crystal  space group  functional  remark  highest Γ-point phonon frequency [cm-1]
tetragonal LiGa₅Te₈  P-42m, no. 111  ML-r2SCAN+rVV10  without LO-TO splitting  313
SrGa2Bi2  P63/mmc  ML-DFT (r2SCAN)  without LO-TO splitting  194